# Surrogate-model predictions for real and hypothetical materials

formula	symmetry	functional	remark	result
NdLuScInO6	P-1	ML-DFT (r2SCAN)	-	average electron effective mass 0.58 m₀
RbKCuP	Pnma	ML-hybrid DFT (HSE06)	-	predicted band-gap energy 1.84 eV
amorphous Pt46Ni25In20S9	-	ML-DFT (r2SCAN)	a learned potential made the glass	density 13.28 g/cc
Au2Hf3PdSn4	P-4m2	ML-DFT (r2SCAN)	-	formation energy -0.35 eV/atom